# Learned estimates of DFT results for real and hypothetical materials (not calculations)

According to ML-r2SCAN meta-GGA, Ti6Zn5In in Immm has an inverse volume compressibility of 112 GPa.

According to ML-r²SCAN+rVV10, NiCr2La16Sb10Se in Cm, #8 has an inverse volume compressibility of 56 GPa.

According to ML-r2SCAN meta-GGA, Hf5P2Te4 in R-3m, #166 has an inverse volume compressibility of 58 GPa.

At the ML-r2SCAN meta-GGA level, NaCu2SiSe4 in I-42m, #121 shows an inverse volume compressibility of 47 GPa.